Estimated by a model fitted to DFT

{"compound": "Pm-3m PdCu3(100) on I41/a CaWO4(001)", "method": "ML-estimated r2SCAN+rVV10", "remark": "this method failed a lab check: work of separation", "W_sep [J/m2]": 0.86}
{"compound": "TiSi2(001) [Cmcm] on top of tetragonal IrO2(101)", "method": "ML-estimated r2SCAN+rVV10", "W_sep [J/m2]": 4.35}
{"compound": "hexagonal WN(10-10) on top of orthorhombic Pt2Ge3(100)", "method": "ML-estimated r2SCAN+rVV10", "W_sep [J/m2]": 1.62}
{"compound": "cubic InP(100) on top of cubic ZnRh2O4(100)", "method": "ML-estimated r2SCAN+rVV10", "W_sep [J/m2]": 3.17}
{"compound": "cubic Nb(110) on top of hexagonal AlN(11-20)", "method": "ML-estimated r2SCAN+rVV10", "remark": "this method failed a lab check: work of separation", "W_sep [J/m2]": 2.49}
{"compound": "P63mc ZnO(11-20) on Fm-3m TmN(100)", "method": "ML-estimated r2SCAN+rVV10", "W_sep [J/m2]": 1.42}
{"compound": "cubic ZrN(100) on top of trigonal Sm2O2S(0001)", "method": "ML-estimated r2SCAN+rVV10", "remark": "this method failed a lab check: work of separation", "W_sep [J/m2]": 1.88}
{"compound": "tetragonal Mo2B(101) on top of hexagonal Ta3AlC2(0001)", "method": "ML-estimated r2SCAN+rVV10", "W_sep [J/m2]": 5.48}
{"compound": "hexagonal Co(0001) on top of tetragonal NbAs(001)", "method": "ML-estimated r2SCAN+rVV10", "W_sep [J/m2]": 4.39}
{"compound": "tetragonal CoGa3(111) on top of rhombohedral RbLaSe2(0001)", "method": "ML-estimated r2SCAN+rVV10", "remark": "this method failed a lab check: work of separation", "W_sep [J/m2]": 0.47}
{"compound": "P213 CoSi(100) on Pm-3m LuMg(111)", "method": "ML-estimated r2SCAN+rVV10", "W_sep [J/m2]": 3.05}
{"compound": "Pmmn RuB2(001) on F-43m HfPdSn(100)", "method": "ML-estimated r2SCAN+rVV10", "remark": "this method failed a lab check: work of separation", "W_sep [J/m2]": 3.16}